Estimates for ideal, clean interfaces

According to ML-estimated r2SCAN+rVV10, Fm-3m NiSi2(111) on Pna21 MgGeN2(100) (remark: this method failed a lab check: work of separation) has a work of interfacial separation of 2.24 J m-2.
At the ML-estimated r2SCAN+rVV10 level, Re(0001) on LiF(110) (rock salt structure) (remark: this method failed a lab check: a work of adhesion's change between two substrates) shows a work of separation (WoS) of 0.59 J m-2.